Values estimated by a neural network for known or invented materials

Within ML-DD-RSH-CAM, a Sr antisite on the Mg site in SrMgSi₂O₆ in C2/c (remark: further charges may be stable) is found to have a transition level above valence band (+1/0) of 2.27 eV.

Within ML-r²SCAN, Lu₂HgTe₄ in Fd-3m (remark: without LO-TO splitting) is found to have a top optical phonon of 167 cm-1.

Within ML-r²SCAN, SiBO₂N in Ima2 is found to have an electronic permittivity of 2.65.

the amorphous Al₀.₈Ge₀.₂O₁.₆/GaN interface was studied in ML-r2SCAN with hybrid band edges (remark: a learned potential made the glass; this method failed a lab check), where its electron barrier equals 2.17 eV.

Co at the Zn position in ZnSiAsP in I2₁2₁2₁ (in the growth environment that most promotes this defect) was studied in ML-r2SCAN with HSE06 band edges (remark: further charges may be stable), where its formation energy with Fermi level in mid gap equals 1.02 eV.

the amorphous Si₀.₇Nb₀.₃O₁.₈₄N₀.₂/4H-SiC interface was studied in ML-r2SCAN with hybrid band edges (remark: a learned potential made the glass; this method failed a lab check), where its electron barrier equals 0.87 eV.

Within ML-r²SCAN, Y2Cu2Ga in Immm is found to have an estimated band gap of 0.00 eV.

amorphous Hf69Ge16Zr15 oxide was studied in ML-r2SCAN with HSE06's shift (remark: a learned potential made the glass; this method failed a lab check), where its estimated Tauc gap equals 5.30 eV.

YGeAsO6 in C2 was studied in ML-r2SCANh (remark: without LO-TO splitting), where its top optical phonon equals 785 cm-1.

Within ML-r2SCAN+U+rVV10, the (001) surface plane of BaW₂O₇ in P-1 is found to have an ionization energy of 7.09 eV.

Within ML-r2SCAN+rVV10, melt-quenched amorphous Al₀.₅₂Hf₀.₃₃Zr₀.₁₅O₁.₆₁₃N₀.₀₈₅ (remark: a learned potential made the glass) is found to have a formation energy of -3.36 eV/atom.

bilayer SiAs was studied in ML-r2SCAN+rVV10 (remark: this method failed a lab check), where its work of separation equals 0.257 J/m².

Ce(111) on a rock salt-structured MgO(110) substrate was studied in ML-r2SCAN+rVV10 (remark: this method failed a lab check), where its work of separation equals 2.17 J/m².

Within ML-r²SCAN, Co₂FeN₃ in Imm2 is found to have a bulk modulus of 170 GPa.

RbNa₂MnO₄ in C2/m was studied in ML-HSE, where its estimated band gap equals 3.58 eV.

Interstitial O in Bi₁₄W₅O₃₆ in C2 (in the growth environment that most promotes this defect) was studied in ML-r2SCAN with HSE06 band edges (remark: further charges may be stable), where its formation energy with Fermi level in mid gap equals 0.95 eV.

melt-quenched amorphous Si₀.₄₁Ta₀.₃Sc₀.₂₉O₁.₄₃₃N₀.₃₈₁ was studied in ML-r²SCAN (remark: a learned potential made the glass), where its estimated gap with tail states equals 3.01 eV.

Within ML-HSE, amorphous La66Sn26Ta8 oxide (remark: a learned potential made the glass) is found to have an estimated gap with tail states of 4.53 eV.

Within ML-r²SCAN, Ca₂Pt₂Cd in Immm is found to have a bulk modulus of 80 GPa.

The (001) surface plane of SeO₃ in P-42₁m (from the bulk band edges) was studied in ML-HSE, where its ionization energy equals 10.25 eV.

Hf₁₀C₂N₃ in R32 was studied in ML-r²SCAN, where its bulk modulus equals 181 GPa.

Within ML-HSE, P on Te's site in RuTe2 in Pnnm (remark: further charges may be stable) is found to have a transition level above valence band (0/-1) of 0.04 eV.

amorphous Si70Al20Ti10 oxide was studied in ML-r²SCAN (remark: a learned potential made the glass), where its formation energy equals -2.96 eV/atom.

Er4InTe2 in Cmcm was studied in ML-GGA-PBEsol, where its phonon-limited resistivity at 300 K equals 96 μΩ cm.